Properties predicted by machine learning for materials that may not exist (not calculations)

W3Ga2C2 (P-6m2), (20-21) slab
functional: ML-RPBE
adsorption energy of O by RPBE: -1.08 eV

SrCuGe (P-6m2), (10-13) slab
functional: ML-RPBE
adsorption energy of N by RPBE: 0.19 eV

SrTlInO4 (Pca2_1), (010) slab
functional: an ML model of the study of adsorption in HSE06 (starting from r2SCAN's structures)
adsorption energy of H by HSE06: -1.32 eV

HoCo2CuB2 (Cmmm), (111) surface
functional: ML-RPBE
adsorption energy of CO by RPBE: -1.86 eV

Y3Hf4N8 (C2/m), (40-1) slab
functional: an ML model of the study of adsorption in HSE06+D4 (starting from r2SCAN's structures)
adsorption energy of H by HSE06+D4: -0.44 eV

ZrRhTe4 (C2/m), (001) surface
functional: ML-BEEF-vdW, on RPBE's structures
adsorption energy of COOH by BEEF-vdW: 0.28 eV

Sc4ZrC4 (I4/m), (501) slab
functional: an ML model of the study of adsorption in HSE06 (starting from r2SCAN's structures)
adsorption energy of CO by HSE06: -2.57 eV

Mn2AlY2 (Cmmm), (010) surface
functional: ML-RPBE
adsorption energy of NH by RPBE: -1.23 eV

YFe4Si (Cmmm), (131) slab
functional: ML-RPBE
adsorption energy of S by RPBE: -2.64 eV

Ti5TaRu4 (P4/mmm), (101) slab
functional: ML-r2SCAN
adsorption energy of CO by r2SCAN: -2.98 eV

TaMgB (Cmcm), (100) slab
functional: an ML model of the study of adsorption in HSE06 (starting from r2SCAN's structures)
adsorption energy of CO by HSE06: -1.99 eV

Ce2O (R-3m), (11-20) slab
functional: ML-RPBE
adsorption energy of N by RPBE: -2.28 eV

Al7CoNi8B8 (P21/m), (201) surface
functional: an ML model of the study of adsorption in HSE06 (starting from r2SCAN's structures)
adsorption energy of H by HSE06: -0.66 eV

RbErTe2 (R-3m), (0001) slab
functional: an ML model of the study of adsorption in HSE06+D4 (starting from r2SCAN's structures)
adsorption energy of S by HSE06+D4: -0.26 eV

ZnRh2Hf4 (Pmmn), (010) surface
functional: an ML model of the study of adsorption in HSE06+D4 (starting from r2SCAN's structures)
adsorption energy of H by HSE06+D4: -1.10 eV

Fe4Sb11As21 (P4/mmm), (102) surface
functional: an ML model of the study of adsorption in HSE06+D4 (starting from r2SCAN's structures)
adsorption energy of O by HSE06+D4: 0.67 eV

Si3N (R-3c), (11-23) slab
functional: ML-RPBE
adsorption energy of N by RPBE: -0.55 eV

Li3Rh2B3 (R3m), (0001) surface
functional: an ML model of the study of adsorption in HSE06+D4 (starting from r2SCAN's structures)
adsorption energy of H by HSE06+D4: -0.66 eV

Zr6ZnAs2 (P-62m), (10-10) slab
functional: ML-RPBE
adsorption energy of OH by RPBE: -2.42 eV

ZnIn2SiSb4 (Pc), (101) slab
functional: an ML model of the study of adsorption in HSE06+D4 (starting from r2SCAN's structures)
adsorption energy of H by HSE06+D4: 0.00 eV

Y7Rb16N32 (Pm), (001) slab
functional: ML-r2SCAN
adsorption energy of O by r2SCAN: 0.22 eV

ScAg3In (Cmcm), (010) surface
functional: ML-r2SCAN
adsorption energy of Cl by r2SCAN: -1.72 eV

ordered Zr0.25Ti0.75As (P3m1), (10-11) slab
functional: ML-RPBE
adsorption energy of H by RPBE: -0.53 eV

ZrLiMg (F-43m), (100) slab
functional: ML-RPBE
adsorption energy of H by RPBE: -0.61 eV

Mg4NiO5 (Immm), (150) slab
functional: an ML model of the study of adsorption in HSE06+D4 (starting from r2SCAN's structures)
adsorption energy of H by HSE06+D4: 0.95 eV

BeS (F-43m), (110) surface
functional: an ML model of the study of adsorption in HSE06 (starting from r2SCAN's structures)
adsorption energy of O by HSE06: 1.70 eV

Hf2ZnGe3 (Amm2), (001) slab
functional: an ML model of the study of adsorption in HSE06+D4 (starting from r2SCAN's structures)
adsorption energy of CH3 by HSE06+D4: 0.54 eV

Hf2Ta6Nb2C7 (Pnnm), (051) slab
functional: an ML model of the study of adsorption in HSE06 (starting from r2SCAN's structures)
adsorption energy of OH by HSE06: -1.98 eV

IrSbAs (P2_1/c), (10-2) slab
functional: ML-BEEF-vdW, on RPBE's structures
adsorption energy of H by BEEF-vdW: -0.32 eV

CsK2NpO5 (Immm), (011) slab
functional: ML-RPBE
adsorption energy of C by RPBE: 4.05 eV

CoTeO4 (P2/c), (11-1) slab
functional: an ML model of the study of adsorption in HSE06+D4 (starting from r2SCAN's structures)
adsorption energy of H2O by HSE06+D4: -1.06 eV

ordered AlSb0.75P0.25 (I-42m), (102) slab
functional: an ML model of the study of adsorption in HSE06 (starting from r2SCAN's structures)
adsorption energy of H by HSE06: 0.43 eV